Task: estimate the ML-r²SCAN result for Ba2ZnN2 [I4/mmm].
Answer: mean lattice thermal conductivity with one isotope of each element at 300 K by the Boltzmann equation in r2SCAN 2.83 W/(m K)

Q: What does ML-r²SCAN+rVV10 give for Pa4CoNiS12 [I-42d, No. 122] (T/K = 300)?
A: The isotopically pure lattice thermal conductivity is 1.58 W/(m K).

Task: estimate the ML-r²SCAN result for Si8C8H3 [P-3m1, No. 164] (T/K = 300).
Answer: isotopically pure lattice thermal conductivity 120 W/(m K)

Task: estimate the ML-r²SCAN result for C32H36N2O4S2 [P-1, No. 2] (T/K = 300).
Answer: isotopically pure lattice thermal conductivity 1.51 W/(m K)

Q: What does ML-r²SCAN give for Pr6WO12 [R-3, No. 148] (T/K = 300)?
A: The isotopically pure lattice thermal conductivity is 4.0 W/(m K).

Q: What does ML-r²SCAN+U give for Sr3Sn3P4S2O21 [Ima2, No. 46] (T/K = 300)?
A: The isotopically pure lattice thermal conductivity is 0.84 W/(m K).

Q: What does ML-r²SCAN+rVV10 give for Cd2Zn2Se3S [C2]?
A: The mean lattice thermal conductivity with one isotope of each element at 300 K by the Boltzmann equation in r2SCAN is 6.1 W/(m K).

Task: estimate the ML-r²SCAN result for CeZr7O16 [P-1, No. 2].
Answer: mean lattice thermal conductivity with one isotope of each element at 300 K by the Boltzmann equation in r2SCAN 5.1 W/(m K)

Q: What does ML-r²SCAN give for Ti2Zn5Co6O18 [P21, No. 4]?
A: The mean lattice thermal conductivity with one isotope of each element at 300 K by the Boltzmann equation in r2SCAN is 15.0 W/(m K).

Q: What does ML-r²SCAN give for Cd2Sn2SbP3 [C2, No. 5]?
A: The mean lattice thermal conductivity with one isotope of each element at 300 K by the Boltzmann equation in r2SCAN is 8.8 W/(m K).

Task: estimate the ML-r²SCAN result for Sr2TiOF6 [Cc] (at 300 K).
Answer: isotopically pure lattice thermal conductivity 1.43 W/(m K)

Task: estimate the ML-r²SCAN+U result for Ba2CaCr4CdO16 [P63, No. 173] (T/K = 300).
Answer: isotopically pure lattice thermal conductivity 0.91 W/(m K)